Approximate values from a learned model for materials that may not exist (not calculations)

compound, symmetry, system, theory, remark, result
Al1 La6 O12 Rh1, "Aem2, #39", "(2 1 1) face, from the bulk band edges", ML-r2SCAN, -, ionization potential 4.2 eV
Ca5Ru19P12, P-62m, -, ML-r2SCAN, -, bulk modulus 199 GPa
Cu3 S4 Te1, "P-43m, #215", -, ML-r2SCAN, -, plasma frequency 2.6 eV
Co1 Te6 V2, "C2/m, #12", (1 0 0) face, ML-r2SCAN, -, surface energy 0.1 J/m2
Ho1 O8 P2 Rb3, "P2_1/m, #11", "(0 0 1) face, from the bulk band edges", ML-HSE06, 4f levels left out, ionization potential 5.4 eV
Mg2 O6 Sb1 Sc1, "R3, #146", -, ML-r2SCAN, -, static dielectric constant 12
B1 S2 Sb1, "R32, #155", -, ML-r²SCAN+rVV10, -, bulk modulus 27 GPa
Hf3 La4 O12, "C2/c, #15", -, ML-r2SCAN, without LO-TO splitting, highest zone-center phonon 706 cm-1
Fe1 O2 Zr3, "P1, #1", (1 1 1) face, ML-r2SCAN, -, surface energy 1.6 J/m2
Th4GeCAl2, P-3m1, (10-11) surface, ML-r2SCAN, -, surface energy 1.1 J/m2
Mn9H8C20N26O9, "P1, #1", -, ML-HSE06, -, predicted band gap 2.4 eV
Ge1 Mo4 O16 Pd3, "R3, #146", -, ML-r²SCAN+U, -, predicted band gap 1.7 eV
amorphous Al0.83B0.17OxNy (N/(N+O) = 0.48), -, -, ML-r²SCAN with HSE06's shift, a learned potential made the glass; this method failed a lab check, predicted Tauc gap 4.6 eV
antiperovskite Mg3PN, -, -, ML-r2SCAN, -, electronic permittivity 7.9
largely disordered La electrode on amorphous Al2O3, -, -, ML-r2SCAN, a learned potential made the glass; this method failed a lab check, effective work function 3.4 eV
amorphous Ag21Se71Te8, -, -, ML-r²SCAN with HSE06's shift, a learned potential made the glass; this method failed a lab check, predicted Tauc gap 0.7 eV
ZrNb2O7, P21, (101) surface, ML-r2SCAN, -, surface energy 0.9 J/m2
ordered Ba0.5Ca0.5O, "Pnma, #62", Li_Ca defect, ML-HSE06, further charges may be stable, transition level above valence band (0/-1) 0.6 eV
Ti5Mo4Al, C2/m, -, ML-r²SCAN+rVV10, -, shear modulus 57 GPa
CdZn2BeTe4, P-42m, "(110) surface, from the bulk band edges", ML-r²SCAN+rVV10, -, ionization potential 5.4 eV
MAX-phase Ti2AlN(0001) on a tetragonal GeO2(101) substrate, -, -, ML-r²SCAN+rVV10 with HSE06 band edges, this method failed a lab check, electron barrier 0.2 eV
junction between Zn0.9375Mg0.0625O and In0.0625Al0.625Ga0.3125N on AlN(0001), -, -, ML-HSE06 + SOC, this method failed a lab check, electron barrier from the first layer into the second 0.8 eV
La2 O6 Zn1 Zr1, "R3, #146", "La_Zn defect, growth conditions giving the lowest defect formation energy", ML-r²SCAN with HSE06 band edges, further charges may be stable, formation energy with Fermi level in mid gap 0.8 eV
Ca2CuPdN2, P63mc, -, ML-r2SCAN, -, plasma frequency 3.5 eV